Estimates for ideal, clean interfaces

## R-3m Ti5Al2C3(0001) on R-3m Sr3P2O8(0001)
ML-r2SCAN+rVV10 results
remark: this method failed a lab check: work of separation
work of interfacial separation: 0.7 J m-2

## Th(111) with a Ta<sub>6</sub>S(100) overlayer
ML-r2SCAN+rVV10 results
work of interfacial separation: 2.9 J m-2

## tetragonal YSi<sub>2</sub>(103) with a Mo<sub>2</sub>N(101) overlayer
ML-r2SCAN+rVV10 results
work of interfacial separation: 4 J m-2

## Pt(100) with a NiS(11-20) overlayer
ML-r2SCAN+rVV10 results
work of interfacial separation: 2.5 J m-2

## P-43m Cu3TaSe4(110) on Fm-3m BaSe(100)
ML-r2SCAN+rVV10 results
work of interfacial separation: 0.6 J m-2

## P63/mmc CuS(0001) on P6/mmm LaCu2(0001)
ML-r2SCAN+rVV10 results
work of interfacial separation: 3.8 J m-2

## SnSb<sub>2</sub>Te<sub>4</sub>(0001) with an α-W(110) overlayer
ML-r2SCAN+rVV10 results
remark: this method failed a lab check: work of separation
work of interfacial separation: 2 J m-2

## InTe(110) with a NbRu(111) overlayer
ML-r2SCAN+rVV10 results
work of interfacial separation: 2.6 J m-2

## Pnnm PtGe2(110) on I4/mmm Y2BiO2(001)
ML-r2SCAN+rVV10 results
work of interfacial separation: 2.3 J m-2

## Ac(111) with a VNi<sub>3</sub>(101) overlayer
ML-r2SCAN+rVV10 results
work of interfacial separation: 3.5 J m-2

## P63/mmc Pt2B(10-10) on Fm-3m Co2MnSi(111)
ML-r2SCAN+rVV10 results
work of interfacial separation: 4.1 J m-2

## GaS(0001) with a NbTe<sub>2</sub>(20-1) overlayer
ML-r2SCAN+rVV10 results
remark: this method failed a lab check: work of separation
work of interfacial separation: 0.3 J m-2

## MoC(10−10) covered by Pb(111)
ML-r2SCAN+rVV10 results
remark: this method has passed no lab check, and failed one on pairs that react
work of separation (WoS): 1.6 J m-2

## Nb<sub>6</sub>C<sub>5</sub>(021) with an YGa<sub>2</sub>(10-11) overlayer
ML-r2SCAN+rVV10 results
work of interfacial separation: 2.5 J m-2

## P-6m2 MoC(10-10) on F-43m ScNiBi(110)
ML-r2SCAN+rVV10 results
remark: this method failed a lab check: work of separation
work of interfacial separation: 2.9 J m-2

## R-3m PdCoO2(0001) on R-3m SrSn2As2(0001)
ML-r2SCAN+rVV10 results
work of interfacial separation: 2.5 J m-2

## Ni<sub>3</sub>P(100) with a VP(10-10) overlayer
ML-r2SCAN+rVV10 results
work of interfacial separation: 3.2 J m-2

## Ba<sub>4</sub>Ta<sub>2</sub>O<sub>9</sub>(10-12) with a cubic TaN(100) overlayer
ML-r2SCAN+rVV10 results
remark: this method failed a lab check: work of separation
work of interfacial separation: 1.1 J m-2

## YGe<sub>3</sub>(010) with a ScAl<sub>3</sub>(100) overlayer
ML-r2SCAN+rVV10 results
work of interfacial separation: 2.9 J m-2

## LiI(110) with an Al(110) overlayer
ML-r2SCAN+rVV10 results
remark: this method failed a lab check: work of separation
work of interfacial separation: 0.3 J m-2

## Li<sub>3</sub>TaO<sub>4</sub>(001) with a MgGeP<sub>2</sub>(001) overlayer
ML-r2SCAN+rVV10 results
work of interfacial separation: 0.8 J m-2

## Sc<sub>5</sub>Ge<sub>3</sub>(10-11) with a Sm(0001) overlayer
ML-r2SCAN+rVV10 results
work of interfacial separation: 2.2 J m-2

## ScGe(010) with a HfSi<sub>2</sub>(010) overlayer
ML-r2SCAN+rVV10 results
work of interfacial separation: 2.3 J m-2

## cubic TaN(100) with a Tm(0001) overlayer
ML-r2SCAN+rVV10 results
work of interfacial separation: 3 J m-2

## hexagonal Si<sub>3</sub>N<sub>4</sub>(10-10) with a LaAsTe(001) overlayer
ML-r2SCAN+rVV10 results
work of interfacial separation: 2.1 J m-2

## Sr(111) on CeO2(110) (fluorite structure)
ML-r2SCAN+rVV10 results
remark: this method failed a lab check: a work of adhesion's change between two substrates
work of separation (WoS): 2.2 J m-2

## Fm-3m KH(100) on P-43m Cu3TaSe4(100)
ML-r2SCAN+rVV10 results
work of interfacial separation: 0.9 J m-2

## Sb<sub>2</sub>S<sub>3</sub>(100) with a Pd<sub>2</sub>B(010) overlayer
ML-r2SCAN+rVV10 results
remark: this method failed a lab check: work of separation
work of interfacial separation: 1 J m-2

## LaAsTe(001) with a PrHg(110) overlayer
ML-r2SCAN+rVV10 results
remark: this method failed a lab check: work of separation
work of interfacial separation: 1.2 J m-2

## PtSi(111) covered by CuZn(110)
ML-r2SCAN+rVV10 results
remark: this method has passed no lab check, and failed one on pairs that react
work of separation (WoS): 2.5 J m-2

## TcP<sub>3</sub>(100) with a SnS<sub>2</sub>(0001) overlayer
ML-r2SCAN+rVV10 results
work of interfacial separation: 0.4 J m-2

## La<sub>2</sub>O<sub>2</sub>Te(101) with a Sr(10-10) overlayer
ML-r2SCAN+rVV10 results
remark: this method failed a lab check: work of separation
work of interfacial separation: 1 J m-2